ML-DFT-HSE06 predicts that the (100) face of Al2O4Se (Im-3) (from the bulk band edges) has a valence band maximum below the vacuum level of 6.91 eV.
ML-DFT-HSE06 gives the (041) face of BaN2Si (Cmce) (from the bulk band edges) a valence band maximum below the vacuum level of 3.53 eV.
ML-DFT-HSE06 gives the (100) face of F2OS (P21) (from the bulk band edges) a valence band maximum below the vacuum level of 9.13 eV.
ML-DFT-HSE06 predicts that the (0001) face of Cu2O7Si2 (R3) (from the bulk band edges) has a valence band maximum below the vacuum level of 8.81 eV.
ML-DFT-HSE06 gives the (001) surface of BeAs2O4 (P21/c) (from the bulk band edges) a valence band maximum below the vacuum level of 6.64 eV.
ML-DFT-HSE06 predicts that the (110) surface of MnV2O6 (P-1) (from the bulk band edges) has a valence band maximum below the vacuum level of 7.34 eV.
ML-DFT-HSE06 gives the (0001) surface of Cs4BeSb2 (R-3m) (from the bulk band edges) a valence band maximum below the vacuum level of 2.36 eV.
ML-r²SCAN+U predicts that the (10-1) face of Au2Ba4O7 (P21/c) (from the bulk band edges) has a valence band maximum below the vacuum level of 3.56 eV.
ML-DFT-HSE06 predicts that the (01-12) face of O2Sb2ScYZn2 (P-3) (from the bulk band edges) has a valence band maximum below the vacuum level of 3.77 eV.
ML-DFT-HSE06 gives the (010) face of O4SnTi (Pmn21) (from the bulk band edges) a valence band maximum below the vacuum level of 8.72 eV.
ML-r²SCAN+U predicts that the (010) face of O5PSnV (P-1) (from the bulk band edges) has a valence band maximum below the vacuum level of 5.19 eV.
ML-DFT-r2SCAN gives the (11-20) face of Cd4S5Zn (R3m) (from the bulk band edges) a valence band maximum below the vacuum level of 6.19 eV.
ML-DFT-r2SCAN gives the (100) face of AuF4Rb (P4/mmm) (from the bulk band edges) a valence band maximum below the vacuum level of 7.86 eV.
ML-DFT-HSE06 gives the (110) face of N7NbSi4 (F-43m) (from the bulk band edges) a valence band maximum below the vacuum level of 6.84 eV.
ML-r²SCAN+rVV10 predicts that the (110) face of N2O6Sn (P213) (from the bulk band edges) has a valence band maximum below the vacuum level of 7.82 eV.
ML-DFT-HSE06 gives the (10-11) face of As2MgO4 (R-3) (from the bulk band edges) a valence band maximum below the vacuum level of 6.67 eV.
ML-r²SCAN+rVV10 predicts that the (100) face of AlAuO6W (P21/c) (from the bulk band edges) has a valence band maximum below the vacuum level of 8.01 eV.
ML-DFT-HSE06 predicts that the (110) face of Mg2O7Ta2 (C2/m) (from the bulk band edges) has a valence band maximum below the vacuum level of 8.95 eV.
ML-DFT-r2SCAN predicts that the (001) face of BBaBiSe4 (Pnma) (from the bulk band edges) has a valence band maximum below the vacuum level of 5.30 eV.
ML-DFT-HSE06 predicts that the (11-21) face of DyF4Na (P3) (from the bulk band edges) (remark: 4f levels left out) has a valence band maximum below the vacuum level of 10.44 eV.
ML-r²SCAN+U predicts that the (01-1) face of O12Y4Zr3 (P-1) (from the bulk band edges) has a valence band maximum below the vacuum level of 6.62 eV.
ML-DFT-HSE06 gives the (10-14) surface of YF3 (R-3c) (from the bulk band edges) a valence band maximum below the vacuum level of 11.30 eV.
ML-r²SCAN+U gives the (001) surface of FeGa2(AsO4)3 (C2) (from the bulk band edges) a valence band maximum below the vacuum level of 8.90 eV.
ML-r²SCAN+rVV10 gives the (111) surface of Ca3SbTe (Cc) (from the bulk band edges) a valence band maximum below the vacuum level of 3.11 eV.